metaboric acid (HBO2) (P2_1), (0 5 1) facet / ML-DFT (r2SCAN) / E_vac − E_VBM: 8.3 eV
amorphous Ba0.39Al0.37Si0.15B0.09OxNy (N/(N+O) = 0.34) / ML-r2SCAN with HSE06's shift (remark: a learned potential made the glass; this method failed a lab check) / predicted optical band gap Eg from the Tauc plot: 3.8 eV